Surrogate-model predictions

ML-r²SCAN+rVV10 gives I4/mcm Fe2B(001) on Fm-3m TiC(100) a work of separation (WoS) of 4.17 J m-2.
ML-r²SCAN+rVV10 gives I-43m Ca4Al6O13(100) on F-43m ZnTe(100) a work of separation (WoS) of 0.74 J m-2.
ML-r²SCAN+rVV10 gives YMg(100) deposited on Fe(110) a work of separation (WoS) of 3.16 J m-2.
ML-r²SCAN+rVV10 predicts that CoGa(110) deposited on Ti<sub>5</sub>Te<sub>4</sub>(110) has a work of separation (WoS) of 1.26 J m-2.
ML-r²SCAN+rVV10 gives BaMg<sub>2</sub>As<sub>2</sub>(0001) deposited on K<sub>2</sub>Se<sub>3</sub>(110) a work of separation (WoS) of 0.44 J m-2.
ML-r²SCAN+rVV10 gives BaNbO<sub>3</sub>(100) deposited on AuSn<sub>4</sub>(110) a work of separation (WoS) of 1.05 J m-2.
ML-r²SCAN+rVV10 gives SrPd<sub>2</sub>(111) deposited on Co<sub>2</sub>FeGa(100) a work of separation (WoS) of 2.43 J m-2.
ML-r²SCAN+rVV10 gives TmMg(110) deposited on LiTa<sub>3</sub>O<sub>8</sub>(110) (remark: this method failed a lab check: work of separation) a work of separation (WoS) of 2.63 J m-2.
ML-r²SCAN+rVV10 predicts that InGaN<sub>2</sub>(010) [wurtzite (10-10)] deposited on Si<sub>2</sub>N<sub>2</sub>O(010) has a work of separation (WoS) of 1.78 J m-2.
ML-r²SCAN+rVV10 predicts that R3m InSe(0001) on P-3m1 MgI2(0001) has a work of separation (WoS) of 0.22 J m-2.
ML-r²SCAN+rVV10 gives Ccce AuSn4(001) on I41/amd TbPO4(110) (remark: this method failed a lab check: work of separation) a work of separation (WoS) of 0.41 J m-2.
ML-r²SCAN+rVV10 predicts that Cu<sub>2</sub>MgSiS<sub>4</sub>(010) deposited on BaS(100) has a work of separation (WoS) of 0.49 J m-2.